# Surrogate-model predictions for possibly hypothetical materials

[ML-r2SCAN with HSE06's shift] melt-quenched amorphous Ti30Al8O42.2N19.8 (remark: a learned potential made the glass; this method failed a lab check): estimated Tauc gap = 3.2 eV
[ML-r2SCAN meta-GGA] Er5Pt2Sb (I4/mcm), (101) facet: work function = 3.1 eV
[ML-HSE06 hybrid DFT] ScAlN2 (Pmc2_1), silicon substituting for aluminum (SiAl) (remark: further charges may be stable): transition level above valence band (+1/0) = 3.9 eV
[ML-r2SCAN+rVV10] La2InBi5 (Cmmm): formation energy = -0.6 eV per atom
[ML-r2SCAN meta-GGA] PdPt9Sb2Se6 (P1), Sb and Pt on each other's sites, charge: 0: energy to exchange two nearby atoms = 2.0 eV
[ML-r2SCAN meta-GGA] BaSn2Sb2As4 (P-3m1): bulk modulus = 43 GPa
[ML-r2SCAN meta-GGA] TiPdGe contact on AlGaAs2(001): interface energy = 0.8 J/m²
[ML-HSE06 hybrid DFT] CsAcSnSe3 (P2_1/m): estimated band gap = 1.7 eV